AcFeO3 [Pna21] / ML-DFT (r2SCAN) / electronic permittivity by r2SCAN: 5.5
C<sub>4</sub>H<sub>7</sub>BrINS<sub>2</sub> [Cc] / ML-r2SCAN+rVV10 / hole mass: 6 m_e
Ag (001)/BaWO<sub>4</sub> (001) / ML-r2SCAN+rVV10 (remark: this method failed a lab check) / work of separation: 0.5 J/m²
Gd<sub>8</sub>Al<sub>8</sub>Ni<sub>24</sub>SbAs<sub>7</sub>(001) [P-4m2] / ML-DFT (r2SCAN) / adsorption energy of COOH by r2SCAN: -1.8 eV
AlCrGa<sub>3</sub>Ru<sub>3</sub> [P4/mnc] / ML-DFT-PBEsol / estimated band gap: 0.0 eV
monolayer SnSe supported on Sc (0001) / ML-r2SCAN+rVV10 with HSE06 band edges (remark: this method failed a lab check) / electron barrier: 0.7 eV
Rb3BiY2Se6 [C2/m] / ML-r2SCAN+rVV10 / hole mass: 1.4 m_e
Os (0001)/BiOCl (001) / ML-r2SCAN+rVV10 with HSE06 band edges / electron barrier: 0.1 eV
SrMg<sub>7</sub>Si<sub>6</sub>P<sub>12</sub>Se<sub>2</sub> [R3] / ML-DFT (r2SCAN) / electronic permittivity by r2SCAN: 7.1
a-SiO<sub>2</sub>/a-HfO<sub>2</sub> heterostructure with a ternary oxide interlayer of 50 cation% Ge and 50 cation% Zr at a cation sheet density of 10.9×10¹⁴ cm⁻² / ML-DFT (r2SCAN) (remark: a learned potential made the glass; this method failed a lab check; the HfO2 is largely crystalline) / threshold shift: -0.08 V
LiCa<sub>6</sub>Ni<sub>5</sub>N<sub>6</sub> [P2/m] / ML-DFT (r2SCAN) / formation energy: -0.8 eV per atom
Ba<sub>3</sub>V<sub>2</sub>O<sub>8</sub> (0001) [R-3m] contacted by CrB (010) [Cmcm], fit 2 / ML-r2SCAN+rVV10 with HSE06 band edges (remark: this method failed a lab check) / electron barrier: 0.7 eV
junction between SrSn<sub>0.75</sub>Ge<sub>0.25</sub>O<sub>3</sub> and LaAlO<sub>3</sub>, pseudomorphic on LaAlO<sub>3</sub>(001) / an ML model of a dielectric-dependent hybrid+SOC (remark: this method failed a lab check) / electron barrier from the first layer into the second: 1.6 eV
Hf4N5 [I4/m] / ML-DFT (r2SCAN) / resistivity at 300 K: 40 μΩ cm
Ca<sub>2</sub>Ti<sub>3</sub>O<sub>8</sub> [Cmmm] / ML-r2SCAN+rVV10 / estimated band gap: 2.4 eV
Ca<sub>5</sub>In<sub>3</sub> [I4/mcm] / ML-DFT (r2SCAN) / estimated band gap: 0.0 eV